Learned estimates of DFT results for possibly hypothetical materials

ML-r²SCAN+rVV10 and r²SCAN gives trigonal Mg₂OSe (P3m1) a wavenumber of the most intense infrared band of 453 cm⁻¹.